TaNbNiO6 (C2/c), at 300 K by ML-r2SCAN+U => lattice thermal conductivity κl in the absence of isotopic disorder 6 W/(m K)
C11H10CrN2O5 (No. 2) by ML-r2SCAN+rVV10 => E_f -0.4 eV/atom
As4 Co3 Cr1 O16 (No. 9) by ML-r2SCAN+U => G-modulus 55 GPa
(110) Ir1 Ru1 Sc2 surface (No. 225) by ML-DFT-r2SCAN => E_vac − EF 4.1 eV
SiLaOxNy glass (Si:La = 76:24, O:N = 65:35) by ML-DFT-r2SCAN (remark: a learned potential made the glass) => formation energy -2.4 eV/atom
C4H8GeO8 (P21/c) by ML-r2SCAN+rVV10 => effective mass of holes 12 m_e
potassium hexafluoroplumbate (No. 164), Pb_i center by ML-r2SCAN with HSE06 band edges (remark: further charges may be stable) => charge-state transition level (0/1-) referenced to the VBM 5.0 eV
Pt3 Y1 (No. 221) by ML-DFT-PBEsol => electrical resistivity at 300 K 13 μΩ·cm
I4/mmm Y2BiO2(001) on P63/m Si3N4(0001) by ML-r2SCAN+rVV10 (remark: this method failed a lab check) => W_sep 3.1 J m-2
β-Al0.5In0.25Ga1.25O3/β-Al0.5Ga1.5O3 on β-Ga2O3(−201) by an ML model of a dielectric-dependent hybrid + spin-orbit coupling (remark: this method failed a lab check) => valence band offset of the first layer with respect to the second layer 0.2 eV
(110) Ir4 Si1 Zn3 surface (No. 229) by ML-RPBE => RPBE adsorption energy of CO -2.0 eV
zinc gallium selenide (No. 82) by ML-G0W0 with spin-orbit coupling => estimated band gap Eg 2.8 eV